Surrogate-model predictions

crystal & functional & remark & result \\
\hline
Fm-3m PbSe(111) on R-3m Cs2O(0001) & surrogate r²SCAN+rVV10 & - & work of interfacial separation 0.35 J m⁻² \\
tetragonal TaTe4(100)/cubic PtSn2(110) & surrogate r²SCAN+rVV10 & - & work of interfacial separation 0.57 J m⁻² \\
rhombohedral Sr2NI(10-14)/orthorhombic FeP2(010) & surrogate r²SCAN+rVV10 & - & work of interfacial separation 0.61 J m⁻² \\
Pd(111) on a Zr-terminated Zr2SnC(0001) substrate & surrogate r²SCAN+rVV10 & this method has passed no lab check, and failed one on pairs that react & work of separation (WoS) 5.25 J m⁻² \\
In(101) on a polar orthorhombic hafnia-type HfO2(210) substrate & surrogate r²SCAN+rVV10 & this method failed a lab check: a work of adhesion's change between two substrates & work of separation (WoS) 0.78 J m⁻² \\
tetragonal ScPO4(100)/tetragonal CaMoO4(112) & surrogate r²SCAN+rVV10 & - & work of interfacial separation 0.62 J m⁻² \\
tetragonal HfSiS(001)/cubic MgS(100) & surrogate r²SCAN+rVV10 & this method failed a lab check: work of separation & work of interfacial separation 1.1 J m⁻² \\
R-3m LaCuO2(01-12) on P2/c GdTaO4(11-1) & surrogate r²SCAN+rVV10 & - & work of interfacial separation 1.3 J m⁻² \\
Ti(0001) on HfSiO4(101) (zircon structure) & surrogate r²SCAN+rVV10 & this method failed a lab check: a work of adhesion's change between two substrates & work of separation (WoS) 2.4 J m⁻² \\
L21 Co2MnGe(110)/orthorhombic Ir2Si(100) & surrogate r²SCAN+rVV10 & - & work of interfacial separation 4.04 J m⁻² \\
Pm-3m SrMg(110) on Fm-3m Cu(100) & surrogate r²SCAN+rVV10 & - & work of interfacial separation 2.04 J m⁻² \\
antiperovskite Ti3InN(111)/antifluorite Ir2P(111) & surrogate r²SCAN+rVV10 & - & work of interfacial separation 4.36 J m⁻² \\
orthorhombic Fe3C(010)/orthorhombic CaAg(010) & surrogate r²SCAN+rVV10 & - & work of interfacial separation 2.14 J m⁻² \\
hexagonal Re(0001)/tetragonal MoSi2(101) & surrogate r²SCAN+rVV10 & - & work of interfacial separation 4.59 J m⁻² \\
orthorhombic NbB(111)/bcc Cr(100) & surrogate r²SCAN+rVV10 & - & work of interfacial separation 3.62 J m⁻² \\
B2 VTc(110)/bcc Li(100) & surrogate r²SCAN+rVV10 & - & work of interfacial separation 2.37 J m⁻² \\
hcp Os(10-10)/rhombohedral NaYS2(0001) & surrogate r²SCAN+rVV10 & this method failed a lab check: work of separation & work of interfacial separation 0.57 J m⁻² \\
hexagonal FeSn(20-21)/trigonal Ta2C(10-10) & surrogate r²SCAN+rVV10 & - & work of interfacial separation 3.59 J m⁻² \\
orthorhombic TiSi(110)/tetragonal NbPd3(001) & surrogate r²SCAN+rVV10 & - & work of interfacial separation 3.72 J m⁻² \\
I4/mmm BaO2(001) on I-42d CuInS2(110) & surrogate r²SCAN+rVV10 & - & work of interfacial separation 0.57 J m⁻² \\
fcc Rh(111)/rhombohedral HgIn(01-12) & surrogate r²SCAN+rVV10 & - & work of interfacial separation 3.04 J m⁻² \\
Au(001) on HfSi2(111) (C49 structure) & surrogate r²SCAN+rVV10 & this method has passed no lab check, and failed one on pairs that react & work of separation (WoS) 2.44 J m⁻² \\
rutile IrO2(100)/ferroelectric orthorhombic ZrO2(110) & surrogate r²SCAN+rVV10 & this method failed a lab check: work of separation & work of interfacial separation 1.69 J m⁻² \\
Ir(001) on a Ta2O5(111) substrate & surrogate r²SCAN+rVV10 & this method failed a lab check: a work of adhesion's change between two substrates & work of separation (WoS) 1.39 J m⁻² \\
fcc Pt(111)/orthorhombic AlInN2(010) [wurtzite (10-10)] & surrogate r²SCAN+rVV10 & this method failed a lab check: work of separation & work of interfacial separation 2.69 J m⁻² \\
Pnma LaRhO3(100) on Fm-3m Mg2Ge(110) & surrogate r²SCAN+rVV10 & - & work of interfacial separation 2.49 J m⁻² \\
hexagonal Sm(0001)/monoclinic Pt6Si5(001) & surrogate r²SCAN+rVV10 & - & work of interfacial separation 3.81 J m⁻² \\
cubic TiRu(110)/cubic RuSi(110) & surrogate r²SCAN+rVV10 & this method failed a lab check: work of separation & work of interfacial separation 4.54 J m⁻² \\
cubic TiIr3(100)/cubic Nb3Sn(100) & surrogate r²SCAN+rVV10 & - & work of interfacial separation 5.36 J m⁻² \\
antiperovskite Na3OCl(100)/B1 NaI(100) & surrogate r²SCAN+rVV10 & - & work of interfacial separation 0.9 J m⁻² \\
hexagonal LaGa2(10-11)/cubic LaH2(111) & surrogate r²SCAN+rVV10 & - & work of interfacial separation 1.38 J m⁻² \\
cubic CoSi2(110)/TiO2(101) [I41/amd] & surrogate r²SCAN+rVV10 & this method failed a lab check: work of separation & work of interfacial separation 1.04 J m⁻² \\